SrSbN2I (P2_1/m, No. 11) was studied in ML-HSE06 hybrid DFT, where its estimated E_gap equals 2.77 eV.
the Y (0001)/monolayer phosphorene junction was studied in ML-r2SCAN+rVV10, where its work of separation without relaxation equals 3.87 J/m2.
InHf3N5 (P63/mmc) was studied in ML-r2SCAN meta-GGA, where its static εr equals 35.6.
Within ML-r2SCAN with HSE06 band edges, Se vacancy in AgGaSeS (I212121) (in the growth that favours it most) (remark: further charges may be stable) is found to have a formation energy with the Fermi level at midgap of 1.77 eV.